Crystal  Method  ρ [g/cc]
germanium-arsenic-antimony-selenium glass (33 at.% Ge, 5 at.% As, 22 at.% Sb and 40 at.% Se)  an ML model of a learned potential  5.01
Ga25.3Al10.5Ta3.8Ti2.5O37N20.8 glass  an ML model of a learned potential  4.61
Y-doped SiO2 glass (17 cation % Y)  an ML model of a learned potential  2.64
Ta17.7Si9.5Sr5.6O63.8N3.4 glass  an ML model of a learned potential  5.53